{"formula": "1L-SnO/Ir(111) interface", "xc": "ML-r²SCAN+rVV10 with HSE06 band edges", "remark": "this method failed a lab check", "n-SBH [eV]": 1.73}
{"formula": "amorphous Ta2O5/Nb2O5-doped HfO2 (9.7 mol% Ta2O5 and 4 mol% Nb2O5)", "xc": "ML-r²SCAN with HSE06's shift", "remark": "a learned potential made the glass; this method failed a lab check", "predicted optical gap E_opt from Tauc extrapolation [eV]": 4.62}
{"formula": "1L-WSi2N4/ZrC(100) interface", "xc": "ML-r²SCAN+rVV10 with HSE06 band edges", "remark": "this method failed a lab check", "n-SBH [eV]": 0.73}
{"formula": "Sc5Si3 on ZnO(0001)", "xc": "ML-r²SCAN with HSE06 band edges", "remark": "this method failed a lab check", "n-SBH [eV]": -0.51}
{"formula": "BaLu2Ga6Se13", "sg": "P1", "xc": "ML-HSE", "predicted electronic band gap [eV]": 2.73}
{"formula": "Si0.1875Ge0.8125/ZnS0.5Te0.5 heterostructure, coherently strained to (110)-oriented Ge", "xc": "ML-HSE06 + spin-orbit coupling", "remark": "this method failed a lab check", "valence band offset Ev(Si0.1875Ge0.8125) − Ev(ZnS0.5Te0.5) [eV]": 0.98}
{"formula": "Mo5IrB4", "sg": "P4/m", "xc": "ML-r²SCAN, quasi-harmonic to first order", "direction-averaged linear expansion coefficient αL(300 K) computed with the r2SCAN functional [ppm/°C]": 6.1}
{"formula": "amorphous Sb61S34As5", "xc": "ML-r²SCAN", "remark": "a learned potential made the glass", "DC dielectric constant": 33.5}
{"formula": "ZrSi2/AlAs(110) interface", "xc": "ML-r²SCAN", "γ_int [J m⁻²]": 0.78}
{"formula": "BaUN2(11-20) surface", "sg": "No. 166", "xc": "an ML model of the study of adsorption in HSE06+D4 (starting from r²SCAN's structures)", "H* adsorption energy ΔE_ads (hybrid DFT, HSE06+D4) [eV]": -0.72}
{"formula": "K2BaBr4", "sg": "No. 115", "xc": "ML-r²SCAN", "shear modulus G [GPa]": 7.5}
{"formula": "YIr2/Si(110) interface", "xc": "ML-r²SCAN", "γ_int [J m⁻²]": -0.19}
{"formula": "Ca2GdPaO6", "sg": "Fm-3m", "xc": "ML-HSE", "predicted electronic band gap [eV]": 4.99}
{"formula": "amorphous SiO2/HfO2 with an oxide layer of 50% Na and 50% Gd", "xc": "ML-r²SCAN", "remark": "a learned potential made the glass; this method failed a lab check; the HfO2 is largely crystalline", "Vth shift [V]": -1.102}
{"formula": "BaAg2ZnGa", "sg": "No. 119", "xc": "ML-r²SCAN", "formation enthalpy [eV atom⁻¹]": -0.24}
{"formula": "Cs2SiBr6(101) surface", "sg": "No. 128", "case": "from the bulk band edges", "xc": "ML-HSE", "ionisation energy [eV]": 6.68}
{"formula": "Ir16Ge14GaAs", "sg": "No. 6", "xc": "ML-r²SCAN", "predicted electronic band gap [eV]": 0.00}
{"formula": "Zr5Si3/3C-SiC(001) interface", "xc": "ML-r²SCAN", "γ_int [J m⁻²]": 1.99}
{"formula": "AgNbS2", "sg": "P63mc", "case": "(11-20) surface", "xc": "ML-r²SCAN+rVV10", "WF [eV]": 4.70}
{"formula": "NdBi3S6", "sg": "No. 148", "xc": "ML-r²SCAN", "electron effective mass [m₀]": 0.72}
{"formula": "cubic yttrium copper antimonide Y₃Cu₃Sb₄", "sg": "I4̄3d", "case": "substitutional manganese impurity at the yttrium site", "xc": "ML-r²SCAN with HSE06 band edges", "remark": "further charges may be stable", "ε(+1/0) − Ev [eV]": 0.06}
{"formula": "Ba3Zn3CdHgO16", "sg": "Cmc21", "case": "(221) surface", "xc": "ML-r²SCAN", "surface energy σ [J m⁻²]": 0.56}
{"formula": "Cs2Co2PdSe4", "sg": "No. 69", "xc": "ML-r²SCAN+rVV10", "electron effective mass [m₀]": 1.42}
{"formula": "SiO2/HfO2 (amorphous, oxide dipole layer with Yb/Nb = 75/25)", "xc": "ML-r²SCAN", "remark": "a learned potential made the glass; this method failed a lab check; the HfO2 is largely crystalline", "Vth shift [V]": -0.135}
{"formula": "bilayer CuOBr", "xc": "ML-r²SCAN+rVV10", "remark": "this method failed a lab check", "work of adhesion [J m⁻²]": 0.286}
{"formula": "ordered Si0.875Ge0.125Pd2", "sg": "No. 1", "xc": "ML-r²SCAN", "plasma frequency ωp [eV]": 3.20}
{"formula": "Cs4Al2Se5", "sg": "No. 2", "xc": "ML-r²SCAN+rVV10", "electron effective mass [m₀]": 0.38}
{"formula": "Re2Os(10-10) surface", "sg": "No. 194", "xc": "ML-r²SCAN", "WF [eV]": 4.90}
{"formula": "AcCu8Sc7O16", "sg": "No. 12", "xc": "ML-HSE", "formation enthalpy [eV atom⁻¹]": -2.49}
{"formula": "AlAs0.875Sb0.125/GaP0.125Sb0.875 heterostructure, coherently strained to (001)-oriented GaSb", "xc": "ML-HSE06 + spin-orbit coupling", "remark": "this method failed a lab check", "valence band offset Ev(AlAs0.875Sb0.125) − Ev(GaP0.125Sb0.875) [eV]": -0.66}
{"formula": "RbAuCeSeS2", "sg": "No. 63", "xc": "ML-r²SCAN+rVV10", "effective hole mass [m₀]": 1.42}
{"formula": "W(110) on LaInO3(100) (orthorhombic perovskite structure)", "xc": "ML-r²SCAN+rVV10 with HSE06 band edges", "n-SBH [eV]": 0.82}